Machine-learning estimates for known or invented materials (not simulated directly)

ZnSc₂S₄ (C2/m, #12) | ML-r2SCAN | effective mass of electrons 0.6 m_e
copper(100) [Fm3̄m]/sodium bromide (100) [Fm3̄m], lattice match 2 | ML-r²SCAN+rVV10 (remark: this method failed a lab check) | separation work 0.5 J/m2
scandium(III) sulfide (001) [Fddd] covered by zinc germanium phosphide (100) [I4̄2d] | ML-r²SCAN+rVV10 with HSE06 band edges | VBO (film − the substrate) 1.0 eV
CaZnSe2 (P-4m2), Zn on Se's site | ML-HSE06 (remark: further charges may be stable) | (0/+) donor level above the valence band 1.9 eV
MgGa₃Si₈Ni₆Pd₂ (R3, #146) | ML-r2SCAN | bulk resistivity at room temperature 18 μΩ-cm
Ba8AlTa15O48 (P312) | ML-r2SCAN | G 42 GPa
CuAl contact on Ga₂AsP(001) | ML-r2SCAN | interfacial energy 1.0 J/m2
single-layer α-In₂Se₃ (tetrahedral indium down)/copper(111) interface | ML-r²SCAN+rVV10 with HSE06 band edges (remark: this method failed a lab check) | n-type Schottky barrier 0.3 eV
LaZn₁₀Pt₂ (Pc, #7) | ML-r2SCAN | bulk resistivity at room temperature 37 μΩ-cm
single-layer phosphorene/rhenium(0001) interface | ML-r²SCAN+rVV10 | work of separation without relaxation 3.8 J/m2
single-layer WSi₂N₄/lead(100) interface | ML-r²SCAN+rVV10 | work of separation without relaxation 0.3 J/m2
Sc₄InCuSb₂ (R3̄m, #166) | ML-r2SCAN | estimated VBM–CBM gap 0.0 eV